Surrogate-model predictions

1. diamond (carbon), pair made of a C self-interstitial and vanadium in an interstitial position: ML-predicted DFT-HSE06 binding energy Eb for C_i (q = 0) + vanadium_i (q = 0) → (C_i–vanadium_i) (q = 0) (positive if bound) 5.61 eV
2. Hf0.5Zr0.5O2 in hafnia's polar orthorhombic form, with Hf and Zr in alternate (001) planes, Fe-on-Zr substitution directly beside Si at a site normally held by Hf: ML-estimated HSE06 binding energy of the neutral pair 0.4 eV
3. wurtzite GaN in P63mc, interstitial C next to interstitial Ni: ML-predicted HSE06 pair binding energy at total charge +3 -0.78 eV
4. monoclinic HfO2, interstitial C next to interstitial F: ML-HSE06 binding energy (positive if they attract) (between neutral defects) 2.82 eV